Neural-network predictions for possibly hypothetical materials

Crystal  Symmetry  Case  Theory  Surface energy [J/m²]
Al₃Fe₄Ni₅ (01-14)  P3m1, No. 156  -  ML-r2SCAN  2.1
Cu₂Os₂Ru (211)  P4/mbm, No. 127  -  ML-r2SCAN  2.3
GePtSb (201)  P2₁3, No. 198  -  ML-r2SCAN  0.8
palladium monotelluride (120)  P4₂/m, No. 84  -  ML-r2SCAN  0.5
Co₄Fe₃Ge (112)  P4/mmm, No. 123  -  ML-r2SCAN  2.3
Cl₃NaZr (01-15)  R3c, No. 161  -  ML-r2SCAN  0.2
CaPb₄S₅ (100)  I4/mmm, No. 139  -  ML-r2SCAN+rVV10  0.4
La₂NNi (010)  Cmcm, No. 63  -  ML-r2SCAN  0.6
As₃N₉Ti₁₁V₂ (01-15)  R-3m, No. 166  -  ML-r2SCAN  1.7
AlB₄V (0001)  P6/mmm, No. 191  -  ML-r2SCAN  1.5
indium monoselenide (120)  P4₂/m, No. 84  -  ML-r2SCAN+rVV10  0.4
BiMg₃Nb₅ (010)  Pnma, No. 62  -  ML-r2SCAN  1.1
BaInPtRhTl (101)  P4/nmm, No. 129  -  ML-r2SCAN  0.8
La₂Pt₃Sn₅ (010)  Cmc2₁, No. 36  -  ML-r2SCAN  0.8
Bi₇LaO₂₄SbSc₇ (11-20)  R3, No. 146  -  ML-r2SCAN  0.9
calcium monophosphide (1-20)  P-3, No. 147  -  ML-r2SCAN+rVV10  1.0
Al₃TaTb₂ (10-14)  R-3m, No. 166  -  ML-r2SCAN  1.6
calcium thiosilicate (10-2)  P2₁, No. 4  -  ML-r2SCAN+rVV10  0.6
AlCo₂Rh₃S₈ (0001)  R-3m, No. 166  -  ML-r2SCAN+rVV10  1.2
Ni13OsO14  R-3  (0001) surface  ML-r2SCAN+U  1.4
Li₆O₇Zr₂ (111)  C2/c, No. 15  -  ML-r2SCAN+U  0.9
Fe₅Ga₄ (10-11)  P6₃/mcm, No. 193  -  ML-r2SCAN  1.6
As₄NO₁₆P₃ (010)  Cm, No. 8  -  ML-r2SCAN+rVV10  0.6
V3WFe8Ga4  Pm-3m  (110) surface  ML-r2SCAN  2.2
Mg₂SSe (010)  Pnma, No. 62  -  ML-r2SCAN  0.5
C₂FeO₆Zn (101)  P-1, No. 2  -  ML-r2SCAN+U  0.5
Tm2SnS4  Fd-3m  (111) surface  ML-r2SCAN+rVV10  0.6
Hg₂LiSe₄Tl (010)  Cm, No. 8  -  ML-r2SCAN+rVV10  0.3
CeO₄Ti (10-12)  P-3m1, No. 164  -  ML-r2SCAN  0.8
As₈Mg₈O₃₂ScSr₃ (01-11)  P3, No. 143  -  ML-r2SCAN  0.7
Ni₃Pb (010)  Cmcm, No. 63  -  ML-r2SCAN  0.4
Dy₂Ho₂Ir₃ (10-17)  R-3m, No. 166  -  ML-r2SCAN  1.3